Surrogate-model predictions

crystal  functional  remark  work of separation [J/m²]
hexagonal Ti (10-11)/cubic NiMnSb (110)  ML-predicted r²SCAN+rVV10  -  3.58
interface between TiAl (101) and rhombohedral MoB2-type MoB2 (01−12)  ML-predicted r²SCAN+rVV10  this method has passed no lab check, and failed one on pairs that react  3.92